# A fitted model's guesses for real and hypothetical materials (not calculations)

ML-r2SCAN meta-GGA run on Sr2(CN2)F2 in P-3m1 finished: bandgap (r2SCAN, SOC not included) = 4.16 eV
ML-r2SCAN meta-GGA run on CoLiSe₂ in P3̄m1 finished: bandgap (r2SCAN, SOC not included) = 0.59 eV
ML-r2SCAN meta-GGA run on Fr₄H₃F in Pm3̄m finished: bandgap (r2SCAN, SOC not included) = 2.18 eV
ML-r2SCAN meta-GGA run on C₁₂H₁₁N₅O₆Se in P1̄ finished: bandgap (r2SCAN, SOC not included) = 2.05 eV
ML-r2SCAN meta-GGA run on Ba2Ca2P2O in I4/mmm finished: bandgap (r2SCAN, SOC not included) = 0.86 eV
ML-r2SCAN meta-GGA run on PbMgF₆ in Fm3̄m finished: bandgap (r2SCAN, SOC not included) = 3.93 eV
ML-r2SCAN meta-GGA run on Si₂₄Cl₁₀F₁₀Hg in P1̄ finished: bandgap (r2SCAN, SOC not included) = 1.42 eV
ML-r2SCAN meta-GGA run on ZnIn2Se2S2 in I4/mmm finished: bandgap (r2SCAN, SOC not included) = 0.61 eV
ML-r2SCAN meta-GGA run on cesium tetratitanate in P4̄2₁m finished: bandgap (r2SCAN, SOC not included) = 3.62 eV
ML-r2SCAN meta-GGA run on C₁₄H₉AlN₂O₁₀ in P1̄ finished: bandgap (r2SCAN, SOC not included) = 2.96 eV
ML-r2SCAN meta-GGA run on Re₂NiBa₄O₁₂ in I4̄ finished: bandgap (r2SCAN, SOC not included) = 2.20 eV
ML-r2SCAN meta-GGA run on C₄₄H₃₀N₄ in P1̄ finished: bandgap (r2SCAN, SOC not included) = 1.20 eV
ML-r2SCAN meta-GGA run on Bi₃Rb₂₅O₁₈ in P3̄ finished: bandgap (r2SCAN, SOC not included) = 0.59 eV
ML-r2SCAN meta-GGA run on RhCaLiH₆ in F4̄3m finished: bandgap (r2SCAN, SOC not included) = 3.35 eV
ML-r2SCAN meta-GGA run on Hg2PbF8 in C2/m finished: bandgap (r2SCAN, SOC not included) = 1.48 eV
ML-r2SCAN meta-GGA run on Cs₃SbO₃S in R3c finished: bandgap (r2SCAN, SOC not included) = 3.54 eV
ML-r2SCAN meta-GGA run on K₂LuMoO₈P in Ibca finished: bandgap (r2SCAN, SOC not included) = 4.50 eV
ML-r2SCAN meta-GGA run on Pb₂AcBa₂FrF₁₆ in C2/c finished: bandgap (r2SCAN, SOC not included) = 3.82 eV
ML-r2SCAN meta-GGA run on Ir₂In₃YK₆Se₁₂ in Cmcm finished: bandgap (r2SCAN, SOC not included) = 1.36 eV
ML-r2SCAN meta-GGA run on MgCaSe₂ in R3̄m finished: bandgap (r2SCAN, SOC not included) = 2.82 eV
ML-r2SCAN meta-GGA run on BaRaTi2B4O12 in R-3 finished: bandgap (r2SCAN, SOC not included) = 3.02 eV
ML-r2SCAN meta-GGA run on ScSb₃Se₆ in P2₁/m finished: bandgap (r2SCAN, SOC not included) = 0.61 eV
ML-r2SCAN meta-GGA run on LiCeSbS4 in Imma finished: bandgap (r2SCAN, SOC not included) = 0.28 eV
ML-r2SCAN meta-GGA run on BaCaSbI in P-1 finished: bandgap (r2SCAN, SOC not included) = 1.66 eV
ML-r2SCAN meta-GGA run on HfGa₅Y₃O₁₄ in P321 finished: bandgap (r2SCAN, SOC not included) = 4.41 eV
ML-r2SCAN meta-GGA run on Ge₇H₈Cl₂O₄ in C2 finished: bandgap (r2SCAN, SOC not included) = 3.31 eV
ML-r2SCAN meta-GGA run on Mn₃ZnTe₄ in P4̄3m finished: bandgap (r2SCAN, SOC not included) = 1.85 eV
ML-r2SCAN meta-GGA run on InCoKCl₄ in P2₁/m finished: bandgap (r2SCAN, SOC not included) = 2.30 eV
ML-r2SCAN meta-GGA run on C₂₄H₂₄Sb₂O₆ in P1̄ finished: bandgap (r2SCAN, SOC not included) = 2.87 eV
ML-r2SCAN meta-GGA run on RhOCl in P3m1 finished: bandgap (r2SCAN, SOC not included) = 1.47 eV
ML-r2SCAN meta-GGA run on AlSr₂SiP in P2₁/m finished: bandgap (r2SCAN, SOC not included) = 0.43 eV
ML-r2SCAN meta-GGA run on Sc₂K₂As₂O in I4/mmm finished: bandgap (r2SCAN, SOC not included) = 0.31 eV